- Y2ZrC3 (yttrium zirconium carbide) (Immm): ML-DFT-r2SCAN modulus of rigidity 90 GPa